Rough figures, taken from calculations and perturbed at random

Q: What does approximate HSE06 give for a nearest-neighbor pair of a Si atom occupying a Zr site and Ca at a Zr site in monoclinic ZrO2 (P21/c) (remark: some electrons of Ca_Zr–Si_Zr(-3) may be the host's own)?
A: The location of ε(-2/-3) above the valence band edge is 5.62 eV.

Task: estimate the approximate HSE06 result for Cl on O's site next to Ga on Al's site in corundum (Al2O3).
Answer: thermodynamic +1/-1 level above the valence band 6.62 eV

Task: estimate the approximate HSE06 result for a missing O atom in wurtzite BeO.
Answer: transition level above valence band (+2/+1) 4.29 eV

Q: What does approximate HSE06 give for substitutional Si on the Hf site paired with N on the O sublattice at nearest-neighbour distance in Hf0.5Zr0.5O2 in hafnia's polar orthorhombic form, with Hf and Zr in alternate (001) planes (remark: N_O–Si_Hf(+4) has rearranged away from the named sites)?
A: The position of the +4/+3 level above the VBM is 1.44 eV.

Q: What does approximate HSE06 give for a nearest-neighbor pair of Sr replacing a Hf atom and Sr in place of one Hf atom in polar orthorhombic HfO2?
A: The (0/-1) level measured from the valence band maximum is 0.71 eV.

Q: What does approximate HSE06 give for F on O's site next to a vacancy of O in bixbyite Sc2O3?
A: The position of the 0/-1 level above the VBM is 5.72 eV.

Q: What does approximate HSE06 give for a nearest-neighbor pair of a V_N vacancy and O on the N site in Si2N2O (Cmc21)?
A: The ε(-1/-2) − E_V is 5.43 eV.

Task: estimate the approximate HSE06 result for Ge on Y's site next to N on O's site in cubic Y2O3 (Ia-3) (remark: Ge_Y–N_O(+5) may not be converged).
Answer: ε(+5/+4) referenced to the valence band edge 0.45 eV

Task: estimate the approximate HSE06 result for the N_S-V_S complex in bulk 2H-WS2.
Answer: 0/-1 thermodynamic level (from VBM) 0.43 eV

Task: estimate the approximate HSE06 result for the Ge-on-C substitution and Mg substituting for C on neighbouring sites in diamond.
Answer: 0/-1 level relative to the VBM 4.32 eV

Task: estimate the approximate HSE06 result for the first-neighbour pair formed by the Al-on-Si substitution and a vacant O site in hafnon, HfSiO4.
Answer: transition level above valence band (-2/-3) 7.03 eV

Q: What does approximate HSE06 give for P on N's site next to interstitial F in wurtzite GaN (P63mc)?
A: The transition level above valence band (+1/-1) is 1.63 eV.

Task: estimate the approximate HSE06 result for Ga on Al's site next to Zn on Al's site in wurtzite AlN (P63mc).
Answer: ε(0/-1) referenced to the valence band edge 0.61 eV

Q: What does approximate HSE06 give for Sn at a site normally held by Ge as a nearest neighbour of a single H interstitial in zinc-blende SiGe (F-43m) (an ordered alloy) (remark: Sn_Ge–H_i(+1) can rearrange into a lower defect)?
A: The thermodynamic +1/-1 level above the valence band is 0.85 eV.

Q: What does approximate HSE06 give for the first-neighbour pair formed by substitutional O on the F site and Y occupying one Ca site in fluorite CaF2 (remark: the host may rearrange around O_F–Y_Ca(+2))?
A: The location of ε(+2/+1) above the valence band edge is 1.35 eV.

Q: What does approximate HSE06 give for C on O's site next to Sn on In's site in bixbyite In2O3 (remark: at or just beyond a band edge in HSE06)?
A: The thermodynamic charge transition level (0/-1) from the valence band is 2.39 eV.

Q: What does approximate HSE06 give for a complex of boron in place of one magnesium atom and titanium on the magnesium site in MgO (Fm-3m) (remark: B_Mg–Ti_Mg(-2) has rearranged away from the named sites; the host may rearrange around B_Mg–Ti_Mg(-2); some electrons of B_Mg–Ti_Mg(-2) may be the host's own; B_Mg–Ti_Mg can rearrange into a lower defect)?
A: The ε(-1/-2) referenced to the valence band edge is 5.38 eV.

Task: estimate the approximate HSE06 result for a vacancy of Se next to a vacancy of Se in bulk 2H-WSe2.
Answer: transition level above valence band (0/-1) 0.79 eV

Q: What does approximate hybrid DFT (HSE06) give for vanadium (V, which isn't a vacancy) on Si's site next to interstitial H in 4H-SiC (P63mc)?
A: The (-/2-) CTL above the VBM is 2.33 eV.

Q: What does approximate HSE06 give for B on Si's site next to interstitial Ni in silicon?
A: The transition level above valence band (0/-1) is 1.23 eV.

Q: What does approximate HSE06 give for a complex of calcium substituting for lanthanum and nitrogen substituting for oxygen in rhombohedral LaAlO3?
A: The transition level above valence band (+3/+2) is 1.48 eV.

Task: estimate the approximate HSE06 result for a single Zr vacancy adjacent to F substituting for O in ZrSiO4 (I41/amd).
Answer: transition level above valence band (-1/-3) 1.99 eV

Q: What does approximate HSE06 give for the Y_Ge substitutional defect with the F_O substitutional defect as its nearest neighbour in α-quartz GeO2?
A: The ε(0/-2) − E_V is 5.34 eV.

Q: What does approximate HSE06 give for the nearest-neighbour configuration of a single Sn atom replacing Si and the O_i defect in α-quartz SiO2 (remark: the host may rearrange around Sn_Si–O_i(-1))?
A: The 0/-1 thermodynamic level (from VBM) is 3.39 eV.